formula, symmetry, method, result
TiNiAuGa, F-43m, ML-r2SCAN, lowest plasmon 14 eV
Nb3Ni9WSe18, #147, ML-r2SCAN+rVV10, density 6.9 g/cm³
NiNb3S6, #148, ML-r2SCAN, colour CIELAB (L*) 65
CrMn2AlB4, Pmmm, ML-r2SCAN, size of the spin polarisation at Fermi level 0 %
Ra3SnF10, #63, ML-r2SCAN, zero point energy 41 meV/atom
NiSnSi, #14, ML-HSE06, estimated band gap with spin-orbit coupling 0.0 eV
BaCaAu2In, I-4m2, ML-r2SCAN, interband ε2 (1.25 eV) 24
Ca3PbBr2, Cmcm, ML-r2SCAN, vibrational free energy (100 K) 14 meV/atom